# Approximate values from a learned model for materials that may not exist

[ML-r²SCAN+rVV10] monolayer α-In2Se3 (tetrahedral In down) on Nb(110): unrelaxed work of separation = 5.50 J/m²
[ML-r²SCAN+rVV10] W(110)/single-layer Bi2Se3 contact: unrelaxed work of separation = 4.90 J/m²
[ML-r²SCAN+rVV10] monolayer BiOI on RuAl(110): unrelaxed work of separation = 0.70 J/m²
[ML-r²SCAN+rVV10] Ta2Se/single-layer MoS2 contact: unrelaxed work of separation = 0.35 J/m²
[ML-r²SCAN+rVV10] Ni(100)/single-layer PtSe2 contact: unrelaxed work of separation = 1.83 J/m²
[ML-r²SCAN+rVV10] Os(0001)/single-layer GaSe contact: unrelaxed work of separation = 0.99 J/m²
[ML-r²SCAN+rVV10] Pt(110)/single-layer BiOBr contact: unrelaxed work of separation = 0.72 J/m²
[ML-r²SCAN+rVV10] Ir(100)/single-layer HfS2 contact: unrelaxed work of separation = 2.03 J/m²